Approximate values: calculated results with some random noise added.

System: a (31$\bar{4}$0) Ru GB with O solute in interstitial void 1; functional: approximate LDA (VASP, on a learned potential's structure, mesh ang: 32); segregation energy per defect: about -2.1 eV.
Q: What is the approximate r2SCAN lowest energy found relative to the nearest-neighbour configuration for defects 3.85 Å apart in charge state 0 for a nearest-neighbor Ge$_{Al}$–Mg$_{Al}$ pair in sapphire (Al$_2$O$_3$)? A: 0.26 eV.
Checked the approximate r2SCAN metastable (2+/+) thermodynamic transition level above the valence band edge for a nearest-neighbor O$_{N}$–O$_{N}$ pair in beta-N$_4$Si$_3$ (P6$_3$/m) and got about 2.87 eV.
For the barrier height for electrons going from PbTe to InPO$_4$ for Cmcm InPO4(011) on Fm-3m PbTe(100), the approximate r²SCAN+rVV10 with HSE06 band edges value is about 0.7 eV.
As for a nearest-neighbor N$_{O}$–N$_{O}$ pair in theta-Al$_2$O$_3$, the association energy ((N$_{O}$-N$_{O}$)$^{×}$ from N$_{O}^{×}$ + N$_{O}^{×}$, isolated defects minus complex) with approximate r2SCAN comes out at 1.57 eV.
In the case of Fe$_3$Al$_2$Si$_4$(001) on MoO$_3$(100) (remark: this method failed a lab check: work of separation), the W$_{sep}$ from approximate r²SCAN+rVV10 is 2.43 J/m^2.
Approximate HSE06 predicts the association energy (Fermi level in the middle of the gap, isolated defects minus complex) for Ga on As's site next to interstitial Li in zinc-blende GaAs (F-43m) to be about 0.44 eV.
Turning to a bilayer with WTeS on top of PdS$_2$, the approximate r²SCAN+rVV10 with HSE06 band edges barrier height for electrons going from PdS$_2$ to WTeS amounts to -0.8 eV.
With approximate HSE06, the association energy (neutral defects, isolated defects minus complex) for a nearest-neighbor C$_{Si}$–O$_{i}$ pair in 4H-CSi (remark: C_Si–O_i can rearrange into a lower defect) is 1.0 eV.
